Approximate values from a learned model for real and hypothetical materials (not calculations)

a-Si0.88Ta0.12O1.71N0.233; ML-HSE (remark: a learned potential made the glass); estimated gap with tail states 3.99 eV
amorphous 97.4GeO2·2.6Y2O3; ML-r²SCAN (remark: a learned potential made the glass); estimated gap with tail states 3.72 eV
amorphous Si66Mg34 oxynitride with 23% N; ML-HSE (remark: a learned potential made the glass); estimated gap with tail states 4.47 eV
amorphous 39.9Al2O3·51.7MgO·8.4TiO2; ML-r²SCAN (remark: a learned potential made the glass); estimated gap with tail states 3.44 eV
a-Si0.87Ta0.13O1.032N0.688; ML-r²SCAN (remark: a learned potential made the glass); estimated gap with tail states 2.36 eV
amorphous As29Sb6S10Te45Se10; ML-r2SCAN+D3 (remark: a learned potential made the glass); estimated gap without tail states 1.14 eV
amorphous 33.3Y2O3·41.3SiO2·25.3SrO; ML-HSE (remark: a learned potential made the glass); estimated gap with tail states 5.26 eV
amorphous 81.7SiO2·18.3Ta2O5; ML-r²SCAN (remark: a learned potential made the glass); estimated gap with tail states 4.17 eV
a-As26Sb33Se41; ML-HSE (remark: a learned potential made the glass); estimated gap without tail states 1.65 eV
a-Si0.53La0.47O0.938N0.551; ML-r²SCAN (remark: a learned potential made the glass); estimated gap with tail states 3.13 eV
a-Ga0.85Mg0.15O1.036N0.259; ML-HSE (remark: a learned potential made the glass); estimated gap with tail states 3.36 eV
amorphous 54SiO2·24.1Y2O3·21.9Sc2O3; ML-HSE (remark: a learned potential made the glass); estimated gap with tail states 5.58 eV
a-Ge37Si6Te29Se28; ML-r2SCAN+D3 (remark: a learned potential made the glass); estimated gap without tail states 1.23 eV
a-Ge49Te51; ML-r2SCAN+D3 (remark: a learned potential made the glass); estimated gap without tail states 1.00 eV
amorphous Ga22Se58S20; ML-HSE (remark: a learned potential made the glass); estimated gap without tail states 1.86 eV
amorphous Ge41As25S34; ML-HSE (remark: a learned potential made the glass); estimated gap without tail states 1.78 eV
amorphous 82SiO2·9SrO·9TiO2; ML-r²SCAN (remark: a learned potential made the glass); estimated gap with tail states 3.39 eV
amorphous Si31As23Ga4S42; ML-r2SCAN+D3 (remark: a learned potential made the glass); estimated gap without tail states 2.08 eV
amorphous Sc39Si31Al30 oxide; ML-r²SCAN (remark: a learned potential made the glass); estimated gap with tail states 4.23 eV
amorphous 22Ta2O5·42.7SiO2·35.4MgO; ML-r²SCAN (remark: a learned potential made the glass); estimated gap with tail states 3.92 eV
amorphous Ge18Si5Se77; ML-HSE (remark: a learned potential made the glass); estimated gap without tail states 2.43 eV
a-Ge0.52Te0.48O1.381N0.413; ML-r²SCAN (remark: a learned potential made the glass); estimated gap with tail states 2.23 eV
amorphous Ge40Ga10S38Te12; ML-HSE (remark: a learned potential made the glass); estimated gap without tail states 1.85 eV
amorphous Mg0.79Y0.17Ta0.04O0.65N0.33; ML-HSE (remark: a learned potential made the glass); estimated gap with tail states 3.08 eV